Estimated by a model fitted to DFT

P21/m HfSe3(001) on P63mc ZnO(11-20); estimated r²SCAN+rVV10; interfacial work of separation: 0.4 J/m2
PtGe(101) (Pnma)/La₂Si₂O₇(001) (P2₁/c) interface; estimated r²SCAN+rVV10 (remark: this method failed a lab check: work of separation); interfacial work of separation: 1.1 J/m2
Pm-3m YbIn(111) on Fm-3m Li2S(111); estimated r²SCAN+rVV10 (remark: this method failed a lab check: work of separation); interfacial work of separation: 0.7 J/m2